Predictions of a model fitted to DFT for materials that may not exist (not calculations):

When Al2CoPdPt4 (P4mm, tetragonal) is calculated with ML-r²SCAN, the Debye temperature (Θ_D) is 334 K.
We ran ML-r²SCAN on Mg3ZrTi2N6 (C2/m, monoclinic) and found that its Debye temperature (Θ_D) is 875 K.
We ran ML-r²SCAN+U on BiNiV2O8 (Cm, monoclinic) and found that its Debye temperature (Θ_D) is 377 K.
We ran ML-r²SCAN on LiLa2HO3 (Immm, orthorhombic) and found that its Debye temperature (Θ_D) is 512 K.
We ran ML-r²SCAN+rVV10 on Pt2SnO6 (P3, trigonal) and found that its Debye temperature (Θ_D) is 409 K.
We ran ML-r²SCAN on YPtIn (P-62m) and found that its Debye temperature (Θ_D) is 225 K.
We ran ML-r²SCAN on Sr3Tl6Ir4O21 (I4/mmm, tetragonal) and found that its Debye temperature (Θ_D) is 375 K.
When Rb2Ba2GeS4 (Aea2, orthorhombic) is calculated with ML-r²SCAN+rVV10, the Debye temperature (Θ_D) is 206 K.